# Approximate values from a learned model for possibly hypothetical materials

According to ML-r2SCAN, Cs2VO3F (space group I4mm) has a m_h (∥ ab) of 2.60 mₑ. According to ML-r2SCAN+rVV10, the Au (111)/GeO2 (110) (rutile structure) interface (remark: this method failed a lab check) has a Young's contact angle of 113 deg. According to ML-r2SCAN+rVV10, Cs2RuCCl8F2 (space group Cc) has a maximum spin moment within an atomic sphere of 1.15 μ_B. At the ML-r2SCAN level, Hf5Ru4Cu (space group P4/mmm) shows a figure of merit ρλ along the optimal transport axis of 16.8 ×10⁻¹⁶ Ω m².